These calculated values have been blurred a little, so none is exact

- 3C-SiC, vacancy-hydrogen pair (V_Si–Hᵢ): approximate HSE06 (remark: v_Si–H_i can rearrange into a lower defect; v_Si can rearrange into a lower defect) association energy (V_Si (q = 0) + Hᵢ (q = -1) -> (V_Si–Hᵢ) (q = -1), > 0 is attractive) 4.45 eV
- monoclinic HfO2 [P21/c], C on O's site next to C on O's site: approximate HSE06 (remark: C_O–C_O(+8) may not be converged; the host may rearrange around C_O–C_O(+8); a level of C_O–C_O may be missing) association energy (C_O (q = +4) + C_O (q = +4) -> (C_O–C_O) (q = +8), > 0 is attractive) -2.37 eV